Estimates, from a fitted model

For each compound: ML-estimated elastic constant C11 [GPa]; ML-estimated enthalpy of formation [eV/atom]
Tb<sub>0.8</sub>Nd<sub>0.2</sub>I<sub>3</sub> | 34.7, -1.60
GaMnW<sub>2</sub> (Fm-3m) | 290, -0.05
Ag<sub>3</sub>S | 106, -0.05
Pt<sub>0.4</sub>Rh<sub>0.6</sub> | 410, -0.02
Mn0.44Ru0.56 | 285, -0.07
AuSc<sub>2</sub> | 123, -0.69
Gd<sub>0.92</sub>Sc<sub>0.08</sub>S<sub>1.01</sub>O<sub>0.015</sub> | 209, -2.31
Ce0.5Ca0.5 | 27.0, -0.04
Na0.9Ba0.1 | 10.1, -0.02
Ga<sub>0.8</sub>Sn<sub>0.2</sub> | 73, -0.03
CdHo | 89, -0.40
Pt<sub>0.92</sub>Ni<sub>0.08</sub> | 347, 0.02
VGaO4 | 223, -2.29
PbMg0.67Nb0.33O3 | 172, -2.08
Cs3GaTe3 | 20.8, -1.08
Ir<sub>3</sub>Ni | 457, 0.00